a-Ti-Al-La-O (cation ratio Ti:Al:La = 66:26:8)
functional: ML-r2SCAN+rVV10
remark: a learned potential made the glass
elastic modulus: 127 GPa

a-B-Si-Y-O (cation ratio B:Si:Y = 60:35:5)
functional: ML-r2SCAN+rVV10
remark: a learned potential made the glass
elastic modulus: 38.6 GPa